Estimates, from a fitted model

# ML-estimated elastic constant C11 [gigapascals]; ML-estimated bulk modulus B [gigapascals]; ML-estimated Debye temperature θ_D [K]; ML-estimated atomic volume [Å³]
Sr3MgTa2O9 (Pm-3m, #221) | 276 149 465 12.84
MnFCu2 | 127 95 313 12.35
SrICl (P4/nmm, #129) | 50 30.6 182 32.0
V3Tl | 193 135 288 15.37
Ta0.85W0.15 | 301 208 272 17.74
Ca3GeO5 | 147 95 492 14.00
Tb3B2As3P2 | 172 89 331 19.60
PbMg0.61Nb0.39O3 | 172 109 350 13.00
Im-3 CeV4Sb12 | 146 82 262 22.7
Fe0.33Cu0.67 | 165 134 350 12.07
Ni2NdSn | 154 95 254 18.30
Ge0.95Te0.04Se0.96 | 72 34.0 218 23.6
Zn3Al2(SiO4)3 | 294 179 675 9.52
Ca6TaAl5C6O28 | 171 98 535 11.13
KCaF3 | 111 50 419 16.75
Al3AgI10 | 15.8 10.3 105 40.4
MgSiO2 | 220 103 697 12.18
Bi2CF2 | 64 34.1 156 19.62
Mg0.94Zn0.06F2 | 145 102 605 10.80
Al0.04Fe0.96 | 223 158 465 11.85
Ag0.94Au0.06 | 133 108 223 17.05
PdAs (Fm-3m, #225) | 172 119 230 16.78
CdBrF | 89 40.4 198 20.4
Cr0.87Fe0.13 | 345 188 571 11.97
LuNi2As2C | 236 142 295 13.95
TaMoPt | 444 278 309 15.97
K4Ca2Sm2V8O27 | 96 48.8 349 16.34
CaZn | 49.9 34.1 263 26.4
AgScSe1.99Te0.01 | 103 62 219 22.1
Ca2.98Mg0.02Fe1.96Al0.04Si3O12 | 285 156 725 10.95
GaZr3 | 148 100 325 20.8